Machine-learning estimates, not calculations

| Formula | Space group | System | Theory | Complex binding energy (La_Hf^{-} + Li_i^{-} ⇌ (La_Hf–Li_i)^{2-}, positive means attraction) [eV] |
|---|---|---|---|---|
| hafnia | Pca21 | La_Hf-Li_i associate | ML-HSE06 | 0.34 |